# Approximate values from a learned model

Y3Zn deposited on a-HfO2, interfacial oxygen 7 nm⁻²; ML-r2SCAN (remark: a learned potential made the glass; this method failed a lab check); effective work function: 3.32 eV
IrTa deposited on a-HfO2; ML-r2SCAN (remark: a learned potential made the glass; this method failed a lab check); effective work function: 3.97 eV
crystalline Nb3Ta deposited on a-HfO2, interfacial oxygen 2 nm⁻²; ML-r2SCAN (remark: a learned potential made the glass; this method failed a lab check); effective work function: 3.79 eV
largely disordered PtBa deposited on a-HfO2; ML-r2SCAN (remark: a learned potential made the glass; this method failed a lab check); effective work function: 3.42 eV
Pd3Bi deposited on a-HfO2; ML-r2SCAN (remark: a learned potential made the glass; this method failed a lab check); effective work function: 4.51 eV
AlTa on amorphous HfO2; ML-r2SCAN (remark: a learned potential made the glass; this method failed a lab check); effective work function: 3.58 eV
NiIr deposited on a-Al2O3; ML-r2SCAN (remark: a learned potential made the glass; this method failed a lab check); effective work function: 4.65 eV
Tc3Si deposited on a-ZrO2; ML-r2SCAN (remark: a learned potential made the glass; this method failed a lab check); effective work function: 4.25 eV
largely disordered Zr3Hf on amorphous SiO2; ML-r2SCAN (remark: a learned potential made the glass; this method failed a lab check); effective work function: 3.58 eV
Nb3Re deposited on a-Al2O3; ML-r2SCAN (remark: a learned potential made the glass; this method failed a lab check); effective work function: 3.87 eV
Ti3W on amorphous HfO2; ML-r2SCAN (remark: a learned potential made the glass; this method failed a lab check); effective work function: 3.58 eV
Co deposited on a-HfO2, interfacial oxygen 4.5 nm⁻²; ML-r2SCAN (remark: a learned potential made the glass; this method failed a lab check); effective work function: 4.98 eV